Estimates for ideal, clean interfaces

1. fcc Ag(110) on top of cubic Rb<sub>2</sub>TeCl<sub>6</sub>(110): ML-estimated r²SCAN+rVV10 (remark: this method failed a lab check: work of separation) work of separation 0.36 J m⁻²
2. cubic Ir(100) on top of orthorhombic Bi<sub>2</sub>TeO<sub>5</sub>(100): ML-estimated r²SCAN+rVV10 (remark: this method failed a lab check: work of separation) work of separation 1.36 J m⁻²